1. B2 VTc(110) on top of hexagonal Co(10-10): ML-r²SCAN+rVV10 (remark: this method failed a lab check) work of separation (WoS) 4.96 J m-2
2. bcc Cs(110) on top of rhombohedral InF3(01-12): ML-r²SCAN+rVV10 (remark: this method failed a lab check) work of separation (WoS) 1.52 J m-2
3. Fm-3m NiSi2(111) on P42/nmc ZrO2(101): ML-r²SCAN+rVV10 (remark: this method failed a lab check) work of separation (WoS) 1.29 J m-2
4. trigonal Nd2O2Se(01-11) on top of cubic HfN(100): ML-r²SCAN+rVV10 (remark: this method failed a lab check) work of separation (WoS) 1.33 J m-2
5. hexagonal WC(11-20) on top of orthorhombic YGe3(010): ML-r²SCAN+rVV10 (remark: this method failed a lab check) work of separation (WoS) 3.71 J m-2
6. cubic LaN(100) on top of cubic ZnGa2O4(111): ML-r²SCAN+rVV10 (remark: this method failed a lab check) work of separation (WoS) 2.43 J m-2
7. trigonal Ac2O3(0001) on top of rhombohedral NaErS2(10-14), lattice match 2: ML-r²SCAN+rVV10 (remark: this method failed a lab check) work of separation (WoS) 1.03 J m-2
8. Fm-3m Co2MnSi(110) on Pmn21 Cu3AsS4(010): ML-r²SCAN+rVV10 (remark: this method failed a lab check) work of separation (WoS) 2.17 J m-2
9. P-3m1 Ta2C(01-11) on Pnma YCuS2(001): ML-r²SCAN+rVV10 (remark: this method failed a lab check) work of separation (WoS) 1.54 J m-2
10. Fm-3m Au(110) on R-3m NiBr2(0001): ML-r²SCAN+rVV10 (remark: this method failed a lab check) work of separation (WoS) 0.50 J m-2
11. cubic ScS(100) on top of 4H SiC(11-20): ML-r²SCAN+rVV10 (remark: this method failed a lab check) work of separation (WoS) 2.06 J m-2
12. bcc Na(110) on top of α-Cr2O3(01-12), lattice match 2: ML-r²SCAN+rVV10 (remark: this method failed a lab check) work of separation (WoS) 1.04 J m-2
13. rock-salt ThP(100) on top of cubic SrO(100): ML-r²SCAN+rVV10 (remark: this method failed a lab check) work of separation (WoS) 0.78 J m-2
14. monoclinic AlGa3N4(010) [wurtzite (11-20)] on top of ClI(001) (P42/ncm): ML-r²SCAN+rVV10 (remark: this method failed a lab check) work of separation (WoS) 0.41 J m-2
15. tetragonal Ni2B(101) on top of TaN(10-10) (P-62m): ML-r²SCAN+rVV10 (remark: this method failed a lab check) work of separation (WoS) 4.28 J m-2
16. rhombohedral NdAlO3(01-12) on top of pyrochlore La2Zr2O7(110): ML-r²SCAN+rVV10 (remark: this method failed a lab check) work of separation (WoS) 1.65 J m-2